Crystal	Symmetry	Functional	Absorption threshold for vertical transitions at α = 10 μm⁻¹ [eV]
N20H20O6	P-1	ML-r2SCAN+rVV10 shifted to the HSE06 gap	5.1
V4ZnNi5O16	Amm2	ML-r2SCAN+U shifted to the HSE06 gap	4.0
Ag4CuI5	C2/m	ML-r2SCAN+rVV10 shifted to the HSE06 gap	3.6
S7H14ClNO6	P-1	ML-r2SCAN+rVV10 shifted to the HSE06 gap	4.6
NaLiNi(PO4)F	P21/c	ML-r2SCAN+U shifted to the HSE06 gap	6.5
Y3ScTe6	R-3c	ML-r2SCAN+rVV10 shifted to the HSE06 gap	2.3
LiBaNpN3	Cmcm	ML-r2SCAN shifted to the HSE06 gap	2.6
KPbBi	Pnma	ML-r2SCAN+rVV10 shifted to the HSE06 gap	1.3
CsInW2O8	P-3m1	ML-r2SCAN shifted to the HSE06 gap	6.6
HfSn(AsO4)2	P-1	ML-r2SCAN shifted to the HSE06 gap	5.0
C12H17ClO3	P21	ML-r2SCAN+rVV10 shifted to the HSE06 gap	5.6
CaLa2Cd6I16	Cm	ML-r2SCAN+rVV10 shifted to the HSE06 gap	3.2
CsYW2O8	P-3m1	ML-r2SCAN shifted to the HSE06 gap	6.5
Sr4SnWO8	C2/m	ML-r2SCAN+U shifted to the HSE06 gap	3.0
K3La3HfS8	R-3m	ML-r2SCAN+rVV10 shifted to the HSE06 gap	3.7
Zn2Ge3O8	R-3m	ML-r2SCAN shifted to the HSE06 gap	5.7
Y2CuCoO6	P21/c	ML-r2SCAN+U shifted to the HSE06 gap	2.3
Li6Mo10S33	P-1	ML-r2SCAN shifted to the HSE06 gap	2.4
FrCs2Cl3	Immm	ML-r2SCAN shifted to the HSE06 gap	6.7
TiAlSe3	Pnma	ML-r2SCAN+rVV10 shifted to the HSE06 gap	2.0
YAgMo2O8	P-1	ML-r2SCAN shifted to the HSE06 gap	3.8
K2Ba2NiB2F14	C2/m	ML-r2SCAN shifted to the HSE06 gap	8.9
ordered Ba0.5Ca0.5MoO4	I-4m2	ML-r2SCAN shifted to the HSE06 gap	5.8
Sr2PbZrO6	P21/c	ML-r2SCAN shifted to the HSE06 gap	4.4
Cs2TeCl4	I4/mmm	ML-r2SCAN+rVV10 shifted to the HSE06 gap	4.0
Ba3GeSe5	Pnma	ML-r2SCAN+rVV10 shifted to the HSE06 gap	3.0
Be2AcRuO6	Pc	ML-r2SCAN shifted to the HSE06 gap	2.7
ScMgVO5	P21/c	ML-r2SCAN shifted to the HSE06 gap	5.1
LiCaScF6	P-31c	ML-r2SCAN shifted to the HSE06 gap	9.7
Rb2GdYSe4	P-3m1	ML-r2SCAN+rVV10 shifted to the HSE06 gap	3.5
MgPdIrO6	P-31c	ML-r2SCAN shifted to the HSE06 gap	1.9
Sb6Os3Xe	Pnnm	ML-r2SCAN shifted to the HSE06 gap	1.6